Estimated by a model fitted to DFT

{"formula": "SiC", "sg": "P63mc", "case": "+3 state of the In_C–V_C complex, 4H", "xc": "ML-estimated HSE06", "diffusion barrier [eV]": 5.85}
{"formula": "ZnTe", "sg": "F-43m", "case": "vanadium migration by the interstitial mechanism, zinc-blende, charge +2", "xc": "ML-estimated DFT (r2SCAN)", "migration barrier [eV]": 0.88}